Values estimated by a neural network for materials that may not exist (not calculations).

When KGa3Sn2 in P6mm is calculated with ML-r²SCAN, the cohesive energy with spin-orbit coupling is 2.67 eV/atom.
We ran ML-r²SCAN on Sc4Ni3Sn in Pmm2 and found that its cohesive energy with spin-orbit coupling is 4.60 eV/atom.
When Mg2In10Ir9Os3 in P-4 is calculated with ML-r²SCAN, the cohesive energy with spin-orbit coupling is 4.51 eV/atom.
When Ra2IrO4 in P21/c is calculated with ML-r²SCAN, the cohesive energy with spin-orbit coupling is 5.00 eV/atom.
When CsYPo2 in P63/mmc is calculated with ML-r2SCAN+rVV10, the cohesive energy with spin-orbit coupling is 3.42 eV/atom.
When Rb2ThW3O12 in R-3m is calculated with ML-r²SCAN, the cohesive energy with spin-orbit coupling is 6.21 eV/atom.
We ran ML-r²SCAN on Ta4Nb2W3 in I4/mmm and found that its cohesive energy with spin-orbit coupling is 7.32 eV/atom.
We ran ML-r²SCAN on LaNi3Rh2 in P6/mmm and found that its cohesive energy with spin-orbit coupling is 4.97 eV/atom.
We ran ML-r²SCAN on Mg3FeAu2Ge3 in P-62m and found that its cohesive energy with spin-orbit coupling is 3.37 eV/atom.
We ran ML-r²SCAN on Hf4CuAg in P4/mmm and found that its cohesive energy with spin-orbit coupling is 5.29 eV/atom.
When Ti4Co7Sn6 in R-3m is calculated with ML-r²SCAN, the cohesive energy with spin-orbit coupling is 4.25 eV/atom.
When Cd2In4Sn2TeSe8 in Pnma is calculated with ML-r2SCAN+rVV10, the cohesive energy with spin-orbit coupling is 3.04 eV/atom.
When Ce2Cu2Sn in P4/mbm is calculated with ML-r²SCAN, the cohesive energy with spin-orbit coupling is 4.12 eV/atom.
We ran ML-r²SCAN on MgSi14Sn2Pt4 in R-3 and found that its cohesive energy with spin-orbit coupling is 4.65 eV/atom.
When NaHgI3 in Pna2_1 is calculated with ML-r2SCAN+rVV10, the cohesive energy with spin-orbit coupling is 1.84 eV/atom.
When WNiGa in Amm2 is calculated with ML-r²SCAN, the cohesive energy with spin-orbit coupling is 5.07 eV/atom.
When Y3Ni2RhSb3 in P3m1 is calculated with ML-r²SCAN, the cohesive energy with spin-orbit coupling is 4.79 eV/atom.
We ran ML-r2SCAN+rVV10 on LaAlTe2 in Pm and found that its cohesive energy with spin-orbit coupling is 4.31 eV/atom.
When Ni3AuFe2 in Cmmm is calculated with ML-r²SCAN, the cohesive energy with spin-orbit coupling is 4.44 eV/atom.
We ran ML-r2SCAN+rVV10 on Li3PoF in P2 and found that its cohesive energy with spin-orbit coupling is 3.18 eV/atom.
When Sr2Rh3IrMg4 in P-4m2 is calculated with ML-r2SCAN+rVV10, the cohesive energy with spin-orbit coupling is 3.82 eV/atom.
When Hf4Ti2I3N9 in P21/m is calculated with ML-r²SCAN, the cohesive energy with spin-orbit coupling is 5.82 eV/atom.
We ran ML-r²SCAN on Cu6CoSnSe8 in F-43m and found that its cohesive energy with spin-orbit coupling is 3.44 eV/atom.
We ran ML-r²SCAN on AgRhGeS3 in Cmcm and found that its cohesive energy with spin-orbit coupling is 3.83 eV/atom.
We ran ML-r²SCAN on Ca2Zr3Ni3Bi3Pd5 in Pmmm and found that its cohesive energy with spin-orbit coupling is 4.37 eV/atom.
We ran ML-r2SCAN+rVV10 on Rb6AlSb3 in P2_1/m and found that its cohesive energy with spin-orbit coupling is 2.25 eV/atom.
We ran ML-r²SCAN on CaIn2Sn6 in C2/m and found that its cohesive energy with spin-orbit coupling is 2.84 eV/atom.
When Zr3Sn4Ni2 in C2/m is calculated with ML-r²SCAN, the cohesive energy with spin-orbit coupling is 4.63 eV/atom.
When Li3Y2BiSe2S4 in P-4 is calculated with ML-r²SCAN, the cohesive energy with spin-orbit coupling is 4.23 eV/atom.
When RbPH in P1 is calculated with ML-r2SCAN+rVV10, the cohesive energy with spin-orbit coupling is 2.66 eV/atom.
We ran ML-r²SCAN on ThFe3Ni5Sn14 in P21/m and found that its cohesive energy with spin-orbit coupling is 3.78 eV/atom.
When Sc6Al3Ga2GeIr6 in P-62m is calculated with ML-r²SCAN, the cohesive energy with spin-orbit coupling is 5.54 eV/atom.